Ca2Au6Al3 (R-3c); ML-r²SCAN; predicted band gap 0.00 eV
glassy Hf–Mg–O–N (32 at.% Hf, 4.4 at.% Mg, 54.1 at.% O and 9.5 at.% N); ML-r2SCAN+rVV10 (remark: a learned potential made the glass); Young's modulus 154 GPa
Im-3m Nb(110) on Pnnm Pd2B(110); ML-r2SCAN+rVV10 (remark: this method failed a lab check); work of separation 3.74 J/m²
monoclinic Bi<sub>4</sub>As<sub>3</sub>Se (Pm); ML-r2SCAN+rVV10; predicted band gap 0.00 eV
Na4Bi2S (I4/mmm); ML-r2SCAN+rVV10; plasma frequency 4.57 eV
orthorhombic ordered Ga<sub>0.2</sub>Al<sub>0.8</sub>N (Imm2), N-on-Ga antisite defect (N<sub>Ga</sub>); ML-DD-RSH-CAM (remark: further charges may be stable); transition level above valence band (0/-1) 3.18 eV
orthorhombic La<sub>2</sub>SnSi<sub>2</sub> (Cmcm), (131) face; ML-r²SCAN; surface energy 0.77 J/m²
amorphous As48Si12Te40; an ML model of a learned potential; density 4.81 g/cm³
Bi(0001)–ML ZrS<sub>2</sub> interface; ML-r2SCAN+rVV10; unrelaxed work of separation 0.35 J/m²
orthorhombic HgCd<sub>2</sub>Se<sub>3</sub> (Fdd2); ML-r²SCAN (remark: without LO-TO splitting); top optical phonon 196 cm⁻¹
trigonal Cs<sub>3</sub>CaCd<sub>2</sub>F<sub>9</sub> (P-3m1); ML-r²SCAN; predicted band gap 5.25 eV
cubic MnIrZn<sub>4</sub> (F-43m); ML-r²SCAN; energy of formation -0.22 eV per atom
glassy SbS (atomic ratio Sb:S = 61:39); ML-r2SCAN with HSE06's shift (remark: a learned potential made the glass; this method failed a lab check); predicted Tauc gap 0.60 eV
TaIr<sub>3</sub>/InP(100) stack; ML-r²SCAN; interface energy 0.97 J/m²
RuZn<sub>3</sub>/InGaP<sub>2</sub>(110) stack; ML-r²SCAN; interface energy 0.81 J/m²
amorphous Si93Ge7 oxide; ML-r2SCAN+rVV10 (remark: a learned potential made the glass); Young's modulus 66 GPa